Crystal & Space group & Case & Method & Remark & Result \\
\hline
GaSe & R3m & F on Se's site & ML-DD-RSH-CAM & further charges may be stable & E(0/−) - E$_{VBM}$ 1.12 eV \\
orthorhombic CsLaCdS$_{3}$ & Cmcm, no. 63 & - & ML-hybrid DFT (HSE06) & - & predicted E$_{g}$ 3.64 eV \\
Ge$_{26}$Sb$_{13}$Te$_{37}$Se$_{24}$ glass & - & - & ML-r2SCAN+rVV10 & a learned potential made the glass & modulus of elasticity in tension 20.8 GPa \\
monoclinic Ba$_{3}$Ga$_{10}$HfO$_{20}$ & C2/m, no. 12 & (010) face, from the bulk band edges & ML-DFT (r2SCAN) & - & E$_{vac}$ − E$_{VBM}$ 7.01 eV \\
tetragonal NaTlZnFe$_{2}$O$_{6}$ & I$\bar{4}$2m, no. 121 & - & ML-DFT (r2SCAN) & - & electron band mass 0.39 m₀ \\
Hf$_{0.8}$Al$_{0.2}$O$_{0.891}$N$_{0.672}$ glass & - & - & ML-r2SCAN+rVV10 & a learned potential made the glass & energy of formation -2.74 eV/atom \\
lanthanum indate/LaSc$_{0.25}$Y$_{0.75}$O$_{3}$, (001) orientation, at the in-plane lattice constant of NdGaO$_{3}$ & - & - & an ML model of a dielectric-dependent hybrid + spin-orbit coupling & this method failed a lab check & electron barrier from the first layer into the second layer 1.55 eV \\
triclinic La$_{3}$In$_{3}$Ga$_{3}$CoTe$_{12}$ & P1, no. 1 & - & ML-r2SCAN+rVV10 & - & electron band mass 2.43 m₀ \\
Ce2ICl5 & P-62c & - & ML-r2SCAN+U+rVV10 & - & predicted E$_{g}$ 1.84 eV \\
monoclinic KNa$_{2}$Ni$_{2}$O$_{4}$ & P2$_{1}$/c, no. 14 & (010) face & ML-r2SCAN+U & - & E$_{vac}$ − E$_{VBM}$ 3.31 eV \\
tetragonal Hf$_{2}$CoRhSb$_{2}$ & I$\bar{4}$2d, no. 122 & $\mathrm{Ag_{Sb}}$, growth conditions giving the lowest defect formation energy & ML-r2SCAN with HSE06 band edges & further charges may be stable & E$_{form}$ (E$_{F}$ at midgap) 2.87 eV \\
Gd2Mn2O7 & Ima2 & - & ML-DFT (r2SCAN) & - & ΔH$_{f}$ -2.84 eV/atom \\
orthorhombic Sc$_{5}$Sn$_{3}$MoPd$_{12}$ & Pmmn, no. 59 & - & ML-DFT (r2SCAN) & - & plasma frequency ω$_{p}$ 2.68 eV \\
glassy Co$_{51}$Fe$_{37}$B$_{12}$ & - & - & ML-DFT (r2SCAN) & a learned potential made the glass; the modulus is about 15% above a fully relaxed glass's & modulus of elasticity in tension 164 GPa \\
monoclinic MoO$_{3}$ & P2$_{1}$/m, no. 11 & $\mathrm{Re_{Mo}}$ & ML-hybrid DFT (HSE06) & further charges may be stable & E(+/0) - E$_{VBM}$ 2.16 eV \\
monoclinic Y$_{2}$FeCrO$_{6}$ & P2$_{1}$/c, no. 14 & - & ML-r2SCAN+U and HSE06 & - & electronic contribution to the dielectric constant 4.81 \\
RaMn2F6 & P-31m & (10-10) surface, from the bulk band edges & ML-r2SCAN+U & - & E$_{vac}$ − E$_{VBM}$ 5.33 eV \\
monoclinic Ba$_{2}$HOAt & C2/m, no. 12 & $\mathrm{O_{i}}$ & ML-hybrid DFT (HSE06) & further charges may be stable & E(+/0) - E$_{VBM}$ 0.64 eV \\
orthorhombic perovskite YScO$_{3}$ & - & - & ML-HSE06, on the structure from r2SCAN & - & optical dielectric constant ε$_{∞}$ calculated with HSE06 4.06 \\
cubic V$_{6}$FePd & Pm$\bar{3}$, no. 200 & (210) face & ML-DFT (r2SCAN) & - & E$_{surf}$ 2.80 J m-2 \\
(Al$_{2}$O$_{3}$)$_{0.293}$(ZrO$_{2}$)$_{0.496}$(Ta$_{2}$O$_{5}$)$_{0.135}$(Nb$_{2}$O$_{5}$)$_{0.075}$ glass & - & - & ML-r2SCAN+rVV10 & a learned potential made the glass & mass density (ρ) 5.26 g/cc \\
trigonal BiLiIrO$_{6}$ & P$\bar{3}$1c, no. 163 & - & ML-hybrid DFT (HSE06) & - & predicted E$_{g}$ 0.68 eV \\
Na4GeSe4 & P-1 & C on Se's site & ML-hybrid DFT (HSE06) & further charges may be stable & E(0/−) - E$_{VBM}$ 1.96 eV \\
Si$_{0.53}$Mg$_{0.47}$O$_{0.765}$N$_{0.51}$ glass & - & - & ML-DFT (r2SCAN) & a learned potential made the glass & ΔE$_{f}$ -2.14 eV/atom \\
Zr3BaN & Cmcm & (011) surface & ML-DFT (r2SCAN) & - & work function Φ 2.82 eV \\
monoclinic Ca$_{5}$MgO$_{6}$ & C2/m, no. 12 & $\mathrm{N_{O}}$, growth conditions giving the lowest defect formation energy & ML-r2SCAN+rVV10 with HSE06 band edges & further charges may be stable & E$_{form}$ (E$_{F}$ at midgap) 1.15 eV \\
Ba3PbO4 & I-43m & carriers: holes & ML-HSE06 with spin-orbit coupling where it matters, averaged at 300 K, over all directions & - & average hole effective mass (HSE06) 0.49 m₀ \\
rhombohedral Li$_{2}$ScIO$_{6}$ & R3, no. 146 & - & ML-DFT (r2SCAN) & - & hole effective mass m$_{h}$* 5.0 m₀ \\
amorphous B9Ag22S69 & - & - & ML-r2SCAN with HSE06's shift & a learned potential made the glass; this method failed a lab check & predicted optical gap E$_{opt}$ from Tauc extrapolation 1.38 eV \\
cubic SrMgS$_{2}$ & Fd$\bar{3}$m, no. 227 & - & ML-DFT (r2SCAN) & - & ΔH$_{f}$ -1.95 eV/atom \\
tetragonal CaGaAg$_{3}$Au$_{3}$ & I4/mmm, no. 139 & - & ML-hybrid DFT (HSE06) & - & predicted E$_{g}$ 0.00 eV \\
LaSbTe3 & Pnma & - & ML-r2SCAN and r2SCAN+rVV10 & - & static k value 39.6 \\